Crystal	Symmetry	Theory	Static dielectric constant κ
orthorhombic Cs3YBi2	Ibam	ML-DFT-r2SCAN	11.7